Output of a DFT surrogate for materials that may not exist (not simulated directly).

When Br on S's site in Al4(P2S6)3 (C2) is calculated with ML-HSE06 (remark: further charges may be stable), the (0/-1) acceptor level above the valence band is 2.05 eV.